| Compound | Symmetry | Functional | Result |
|---|---|---|---|
| Nb2TaAg3B6O18 | No. 7 | ML-HSE06, on the structure from r2SCAN | electronic permittivity in HSE06 3.72 |
| beta-TiBa2O4 | - | ML-DFT-HSE06 | electronic permittivity 3.48 |